None of the values below was calculated or measured; each is a machine-learned estimate of what the named method would yield. Some random noise has been added.

System: interstitial Cr next to interstitial Zr in HfO2 (Pca21); functional: ML-HSE06; pair binding energy for neutral defects (positive means attraction): about 1.24 eV.
For the H-W pair (H_O–W_Zr) in ZrSiO₄ (No. 141), the binding energy (positive if they attract) (between neutral defects) at the ML-HSE06 level of theory is -0.1 eV.
Property: binding energy of the complex (positive if bound) for neutral defects; system: the Hf-Sb pair (Hf_{i}–Sb_{F}) in CaF2 (Fm-3m); ML-HSE06 value: 5.2 eV.
Based on ML-HSE06, the binding energy (positive if they attract) (between neutral defects) for a barium substitutional on aluminum complexed with a bromine substitutional on arsenic in AlAs is estimated at about 3.2 eV.
Q: What is the ML-HSE06 binding energy (> 0 is attractive) for neutral defects for the complex formed by H substituting for O and the Ag interstitial in cubic Y2O3 (Ia-3, #206)? A: about 2.9 eV.
The ML-HSE06 number for the pairing energy (isolated neutral defects minus neutral pair, positive if bound) of one Na atom in place of a host Mo atom next to one Cr atom adsorbed on the sheet in single-layer MoS$_2$ is about 6.3 eV.
[ML-HSE06] The binding energy Eb (positive means attraction) for neutral defects for the complex formed by a tin-on-aluminum substitution and the nitrogen vacancy (Sn_{Al}–V_{N}) in wurtzite aluminum nitride (P6_3mc, hexagonal) is 2.1 eV.
With exchange and correlation described by ML-HSE06, the E_bind (energy released on pairing) for neutral defects for a substitutional Ba impurity at the Ge site paired with a substitutional Sb impurity at the O site (Ba_Ge–Sb_O) in rutile germanium dioxide (P4_2/mnm, no. 136) is 4.34 eV.
Applied to a vacancy of W next to interstitial Na in 2H-WS2 (P63/mmc), ML-HSE06 gives the complex binding energy (energy cost of separating the pair) for neutral pair from neutral constituents as 1.4 eV.
The binding energy (positive if they attract) (between neutral defects) for the B_{Ti}-Fe_{Ti} associate in antiferrodistortive SrTiO₃, according to ML-HSE06, is about 0.50 eV.
Method: ML-HSE06; property: pairing energy for neutral pair from neutral constituents (positive means attraction); structure: substitutional arsenic on the oxygen site next to a platinum interstitial (As_O–Pt_i) in cubic Sc2O3; value: 4.3 eV.
